ML estimates for materials that may not exist (not first-principles results)

When the (2 1 0) surface plane of Al₃Pt₂Ge (space group Pnma) is calculated with ML-PBEsol, the surface energy σ is 1.31 J/m^2.
When the (10-11) surface plane of PtMgNd (space group P-62m) is calculated with ML-r2SCAN, the surface energy σ is 1.11 J/m^2.
When the (010) surface of MoSe5 (space group Cmcm) is calculated with ML-r²SCAN+D4, the surface energy σ is 0.11 J/m^2.
When the (1 0 0) surface plane of NbP₂Ga (space group Cmcm) is calculated with ML-r2SCAN, the surface energy σ is 1.24 J/m^2.